Estimated by a model fitted to DFT

| crystal | symmetry | case | method | remark | result |
|---|---|---|---|---|---|
| θ-aluminium oxide | C2/m | tantalum–silicon complex (TaAl–SiAl) | surrogate DFT-HSE06 | shallow levels aren't counted | (2+/+) thermodynamic transition level above the valence band edge 4.44 eV |
| monoclinic hafnium dioxide | - | lithium–yttrium complex (Li_{i}–Y_{Hf}) | ML-predicted DFT-HSE06 | - | binding energy (Fermi energy at mid-gap, > 0 is attractive) 0.32 eV |
| 4H-carborundum | P63mc | oxygen–fluorine complex (O_{i}–F_{Si}) | ML-predicted DFT-HSE06 | shallow levels aren't counted | (0/−) thermodynamic transition level above the valence band edge 2.25 eV |
| cubic boron nitride | - | oxygen–hafnium complex (ON–HfB) | ML-DFT-HSE06 | - | binding energy (Hf_{B}^- + O_{N}^- ⇌ (Hf_{B}–O_{N})^2-, > 0 is attractive) 3.32 eV |